Machine-learning estimates for possibly hypothetical materials:

FeCo5Ga2 (space group I4/mmm) by ML-r²SCAN → V/N 11.6 Å³/atom
MgO/Mg0.1875Zn0.8125O on ZnO(0001) by ML-HSE06 + SOC → estimated E$_g$(MgO) 4.70 eV
monoclinic Mg$_2$ZnO$_3$ (space group C2/m, monoclinic) by ML-r²SCAN+rVV10 → magnetic moment per atom 0.000 μB/atom
Ag2ZnGeS4 (space group Pmn21), at 300 K by ML-r²SCAN → κ$_L$ along c 1.09 W/(m K)
tetragonal La$_3$Mg$_3$Al$_8$Ga$_4$Ag$_2$ (space group P$\bar{4}$m2, tetragonal) by ML-r²SCAN → ħω_p,min 2.14 eV
monoclinic Li$_3$ReBr$_2$Cl$_6$ (space group C2/m, monoclinic) by ML-r²SCAN → spin-wave bandwidth 57 meV
cubic Rb$_2$TiTeO$_6$ (space group Fm$\bar{3}$m, cubic) by ML-r²SCAN → magnetic moment per atom 0.000 μB/atom
trigonal Co$_2$Ga$_2$Ge (space group P$\bar{3}$m1, trigonal) by ML-r²SCAN → interband imaginary permittivity ε″ at 1.25 eV 16.0